Predictions of a model fitted to DFT for known or invented materials (not calculations):

With ML-r²SCAN+rVV10, we obtain for orthorhombic strontium tantalum niobium nitride (Sr8Ta3NbN12) (P2_12_12) a modulus of elasticity in shear of 39.9 GPa. Calculations on Zr7NiC2 (P4/mmm) with ML-DFT (r2SCAN) yield a modulus of elasticity in shear of 69 GPa. With ML-r²SCAN+rVV10, we obtain for tetragonal calcium scandium selenide (Ca4ScSe5) (I4/mmm) a modulus of elasticity in shear of 41.0 GPa. With ML-DFT (r2SCAN), we obtain for trigonal vanadium gallium carbide (VGaC2) (P3m1) a modulus of elasticity in shear of 98 GPa. With ML-DFT (r2SCAN), we obtain for tetragonal intermetallic W3Co2 (P4/mmm) a modulus of elasticity in shear of 121 GPa. Calculations on tetragonal Mn2V4CrFeO15 (I-4) with ML-r²SCAN+U yield a modulus of elasticity in shear of 41.8 GPa. Calculations on tetragonal magnesium gold indium silicide (MgAu2InSi2) (P-4m2) with ML-DFT (r2SCAN) yield a modulus of elasticity in shear of 29.4 GPa. Calculations on monoclinic titanium zinc carbide (Ti8ZnC4) (C2/m) with ML-DFT (r2SCAN) yield a modulus of elasticity in shear of 71 GPa. Calculations on orthorhombic tantalum niobium oxide (TaNb8O) (Immm) with ML-DFT (r2SCAN) yield a modulus of elasticity in shear of 52 GPa. Calculations on orthorhombic intermetallic TaMo3 (Immm) with ML-r²SCAN+rVV10 yield a modulus of elasticity in shear of 120 GPa. Calculations on monoclinic intermetallic In2Co3Ni6Pt7 (P2/m) with ML-DFT (r2SCAN) yield a modulus of elasticity in shear of 79 GPa. Calculations on triclinic Zn16Si16PN31 (P1) with ML-DFT (r2SCAN) yield a modulus of elasticity in shear of 125 GPa.